formula; space group; case; method; remark; result
ScTm3S6; F222; -; ML-HSE06 hybrid DFT; 4f levels left out; predicted energy band gap 2.5 eV
amorphous 89.5SiO2·5.5B2O3·5Sc2O3; -; -; ML-r2SCAN meta-GGA; a learned potential made the glass; zero-frequency dielectric constant 4.3
amorphous Si0.91Al0.09O0.093N1.241; -; -; ML-r2SCAN+rVV10; a learned potential made the glass; mass per unit volume 3.0 g cm⁻³
CdHg2Te2Se; Cmc2_1; calcium in an interstitial position; an ML model of the study of a defect (r2SCAN+rVV10, against HSE06's band edges); further charges may be stable; defect formation energy for a midgap Fermi level, minimized over the allowed atomic chemical potentials 0.8 eV
Sb2S7; P-1; -; ML-HSE06 hybrid DFT; -; high-frequency dielectric constant 6.8
Ni(111) in contact with rock salt-structured KBr(110); -; -; ML-r2SCAN+rVV10; this method failed a lab check; separation work 0.6 J/m2
P2Te2Se; R3m; -; ML-HSE06 hybrid DFT; -; high-frequency dielectric constant 30
Ga2Zr (201) surface; Cmmm; -; ML-r2SCAN meta-GGA; -; electron work function 4.2 eV